Approximate values: calculated results with some random noise added.

Next is Co migration by the interstitial mechanism in TiO2 (P42/mnm, rutile, charge +3) (remark: 1 of the search's elastic bands or relaxations gave no result, which could hide a lower path; The test that the top is a first-order saddle didn't settle; At the highest saddle the closed shell isn't the lowest electronic state; If the spin changes on the way, to 2 unpaired electrons, the barrier in r2SCAN could be as low as 1.09 eV; If the spin changes on the way, to 2 unpaired electrons, the barrier in HSE06 could be as low as 0.88 eV; If the spin changes on the way, to 4 unpaired electrons, the barrier in r2SCAN in the smaller cell could be as low as 1.37 eV), where approximate HSE06 puts the migration barrier (along [0 0 1]) at about 2.14 eV.
Applied to the Zr–vacancy pair moving on the Au sublattice in fcc Au, approximate r2SCAN gives the migration barrier (in all three dimensions) as about 0.95 eV.
For the Ga–vacancy pair moving on the Al sublattice in wurtzite AlN (charge state -3), the migration barrier (within the (0 0 1) plane) expected from approximate HSE06 is 2.21 eV.
For the migration barrier (in all three dimensions) for interstitial S (S$_\text{i}$) diffusion in zinc blende AlAs (charge state 0), the approximate r2SCAN value is about 0.65 eV.
As for Ta migration by the interstitial mechanism in SnO2 (P42/mnm, rutile, charge +3) (remark: At the lowest form or the saddle a carrier is only weakly bound, and spreads over much of the supercell), the migration barrier (within the (0 0 1) plane) with approximate HSE06 comes out at about 1.78 eV.
Based on approximate r2SCAN, the migration barrier (in all three dimensions) for interstitial Mn (Mn$_\text{i}$) diffusion in bixbyite In$_{2}$O$_{3}$ (charge state +3, unpaired electrons: 4) (remark: r2SCAN's barrier changed by +0.40 eV from the smaller supercell to the larger, so it may not be converged in the cell's size) is estimated at about 0.91 eV.
Q: What is the approximate r2SCAN migration barrier (within the (0 0 1) plane) for interstitial H (H$_\text{i}$) diffusion in anatase TiO$_{2}$ (charge state +1)? A: 0.1 eV.
When interstitial P (P$_\text{i}$) diffusion in bixbyite Y$_{2}$O$_{3}$ (charge state +5) (remark: r2SCAN's barrier changed by -0.50 eV from the smaller supercell to the larger, so it may not be converged in the cell's size) is treated with approximate r2SCAN, the migration barrier (in all three dimensions) is 2.82 eV.
With exchange and correlation described by approximate r2SCAN, the migration barrier (in all three dimensions) for the Pd–vacancy pair moving on the Ni sublattice in fcc Ni is 1.0 eV.
Within the approximate HSE06 approximation, the migration barrier (within the (0 0 1) plane) for F migration by the vacancy mechanism in BeO (P63mc, wurtzite, on O's site, paired with a vacancy of O, charge +1) (remark: At the highest saddle the closed shell isn't the lowest electronic state) takes the value 5.34 eV.
Modelling interstitial Be (Be$_\text{i}$) diffusion in bulk 2H-WSe$_{2}$ (charge state +2) with approximate HSE06, one finds that the migration barrier (within the (0 0 1) plane) is about 1.04 eV.
With exchange and correlation described by approximate r2SCAN, the migration barrier (in all three dimensions) for the Zn–vacancy pair moving on the Y sublattice in bixbyite Y$_{2}$O$_{3}$ (charge state -4) (remark: The guest and the vacancy have formal charges of one sign, so they may repel, and be kept together only by the definition) is about 2.81 eV.
Based on approximate r2SCAN, the migration barrier (within the (1 0 0) plane) for H migration by the interstitial mechanism in HfO2 (P21/c, monoclinic, charge +1) is estimated at about 0.62 eV.
